All values below are estimates from a machine-learned model of what the named method would give, not calculations or measurements. Some random noise has been added.

For a system consisting of the Mo(110)/BaO-terminated BaTiO3(001) (cubic perovskite type) junction incorporating 0.89 ML of S (remark: not checked against measurements), the estimated r2SCAN relaxed separation work is 0.2 J/m².
Question: For a film of Ti(0001) on LaScO3(010) (orthorhombic perovskite type) with 1.1e15 O atoms per square centimetre at the interface (remark: this method failed a lab check: a work of adhesion's change between two substrates), what is the work of separation (relaxed, with the impurity staying on whichever surface gives the lower energy) in estimated r2SCAN+rVV10? Answer: about 2.1 J/m².
In the estimated r2SCAN description of an interface holding 1.1e15 atoms/cm² of N between Sr(111) and N-terminated Ta2N(-12-11) (ε-Fe2N type) (remark: not checked against measurements), the interfacial work of separation (both surfaces relaxed, impurity retained by the one that binds it more strongly) is 2.2 J/m².
We consider AgMg(110) deposited over B impurities at 5.5e14 cm⁻² on LaScO3(100) (orthorhombic perovskite type) (remark: not checked against measurements), for which the estimated r2SCAN interfacial work of separation (both surfaces relaxed, impurity retained by the one that binds it more strongly) is 1.7 J/m².
For the Be(0001)/Nb-terminated NbB2(0001) (aluminium diboride type) interface with 1.0e15 atoms/cm² of B (remark: not checked against measurements), we find the estimated r2SCAN relaxed work of separation to be 4.2 J/m².
For Bi(0001) on NbO(110) (niobium monoxide type) with Cl at 10.0 atoms per nm² where the two meet (remark: not checked against measurements), the estimated r2SCAN interfacial work of separation is 0.2 J/m².
For Ag(001) on IrO2(100) (rutile type) with C at 2.4 atoms per nm² where the two meet (remark: not checked against measurements), estimated r2SCAN gives the relaxed adhesion energy (work per area to split the interface, minimized over which surface keeps the impurity) as 0.8 J/m².
In the case of the interface between W(110) and SiO2(101) (α-cristobalite structure) containing 4.9e14 atoms/cm² of S (remark: this method failed a lab check: a work of adhesion's change between two substrates), the work of separation from estimated r2SCAN+rVV10 is 0.42 J/m².
Using estimated r2SCAN, we find that the interfacial work of separation (both surfaces relaxed, impurity retained by the one that binds it more strongly) for Na(110)/N-terminated TaN(11-21) (ε-TaN structure) with a sheet density of 2.9e14 Mg atoms per cm² between film and substrate (remark: not checked against measurements) is 1.1 J/m².
Applied to Ir(111) on Pd2Si(0001) (Fe2P type) with B at a coverage of 0.31 ML between them (remark: this method has passed no lab check, and failed one on pairs that react), estimated r2SCAN+rVV10 gives the work of separation (relaxed separated slabs minus the joined interface, per unit area, with the impurity on its preferred side) as 3.5 J/m².
The entry for Pt(111) on SnO2(101) (rutile type) with 9.2e14 atoms/cm² of H trapped beneath the film (remark: this method failed a lab check: a work of adhesion's change between two substrates) records the estimated r2SCAN+rVV10 relaxed work of separation as 1.06 J/m².
